Calculated results with some random noise added

| Crystal | Symmetry | Case | Method | Remark | Result |
|---|---|---|---|---|---|
| SiGe | - | mobile interstitial Pt in charge state 0, ordered zinc-blende | approximate r2SCAN | - | migration barrier (in all three dimensions) 1.02 eV |
| HfO2 | Pca21 | F migration by the vacancy mechanism, polar orthorhombic, on O's site, paired with a vacancy of O, charge +3 | approximate r2SCAN | The guest and the vacancy have formal charges of one sign, so they may repel, and be kept together only by the definition | hopping barrier for long-range diffusion (along [0 0 1]) 0.61 eV |
| GaN | - | interstitial Ti atom with charge +3, wurtzite, unpaired electrons: 1 | approximate r2SCAN | - | migration barrier (within the (0 0 1) plane) 2.28 eV |
| tetragonal SrTiO3 | - | Ga interstitial carrying total charge +3 | approximate r2SCAN | - | migration energy (in all three dimensions) 0.87 eV |
| SnO2 | - | vacancy-mediated Al_Sn (V_Sn partner) in charge state -5, rutile | approximate r2SCAN | The guest and the vacancy have formal charges of one sign, so they may repel, and be kept together only by the definition | migration barrier (in all three dimensions) 2.34 eV |
| BN | P63/mmc | interstitial Cr atoms with charge +1, hexagonal, unpaired electrons: 5 | approximate r2SCAN | - | migration barrier (within the (0 0 1) plane) 0.2 eV |
| CaF2 | Fm-3m | +2 state of Pt(i), fluorite-type | approximate HSE06 | - | migration barrier (in all three dimensions) 1.94 eV |
| GaAs | - | Ge in interstitial configuration in the 0 charge state, zinc-blende | approximate HSE06 | - | migration energy (in all three dimensions) 1.02 eV |
| HfZrO4 | Pc | Be migration by the interstitial mechanism, ordered ferroelectric, charge +2 | approximate HSE06 | - | migration enthalpy (along [1 0 0]) 0.97 eV |
| Ge | - | interstitially diffusing Ar in the 0 charge state, diamond-cubic | approximate r2SCAN | - | diffusion barrier (in all three dimensions) 1.48 eV |
| indium sesquioxide (In$_2$O$_3$) | Ia$\bar{3}$ | vanadium interstitial migration, bixbyite, q=+3, unpaired electrons: 2 | approximate HSE06 | - | migration barrier (in all three dimensions) 1.59 eV |
| anatase TiO2 | - | 0 state of Ar on interstitial sites | approximate r2SCAN | - | migration barrier (in all three dimensions) 0.62 eV |
| Sc2O3 | Ia-3 | Ge_int in the 0 charge state, bixbyite | approximate r2SCAN | - | activation energy for migration (in all three dimensions) 0.83 eV |
| ZnO | P63mc | interstitial P diffusion, wurtzite, charge +3 | approximate r2SCAN | In r2SCAN a form with the displaced host atom further from the guest, or the host further rearranged, lies up to 0.3 eV below the lowest compact form; At the lowest form or the saddle a carrier is only weakly bound, and spreads over much of the supercell | migration enthalpy (within the (0 0 1) plane) 1.23 eV |
| La2O3 | P-3m1 | Ti_int^+2, hexagonal, unpaired electrons: 2 | approximate r2SCAN | The lowest form's or the saddle's largest moves, in the smaller cell and then in HSE06, add up to over 0.8 Å, so HSE06's value is less sure | hopping barrier for long-range diffusion (within the (0 0 1) plane) 1.5 eV |
| SiO2 | - | Pd interstitial in the 0 charge state, α-quartz | approximate r2SCAN | - | migration barrier (along [0 0 1]) 0.04 eV |
| WSe2 | - | interstitially diffusing Ni with charge 0, bulk 2H | approximate r2SCAN | - | diffusion barrier (within the (0 0 1) plane) 1.02 eV |
| α-Al2O3 | - | Li interstitial [+1] | approximate r2SCAN | - | energy barrier for diffusion (excluding formation) (within the (0 0 1) plane) 2.68 eV |
| zinc-blende CdTe | - | B in interstitial configuration with charge +1 | approximate HSE06 | - | migration energy (in all three dimensions) 0.75 eV |
| rutile GeO2 | - | Mn_i in charge state +1, unpaired electrons: 4 | approximate HSE06 | At the lowest form or the saddle a carrier is only weakly bound, and spreads over much of the supercell | activation energy for migration (along [0 0 1]) 0.71 eV |
| ZrO2 | P21/c | interstitial Sb diffusion, monoclinic, charge +5 | approximate r2SCAN | r2SCAN's barrier changed by -0.31 eV from the smaller supercell to the larger, so it may not be converged in the cell's size | migration barrier (along [1 0 1]) 2.44 eV |
| MgO | - | vacancy-mediated S_O (V_O partner) carrying total charge 0, rock-salt | approximate HSE06 | - | diffusion barrier (in all three dimensions) 4.58 eV |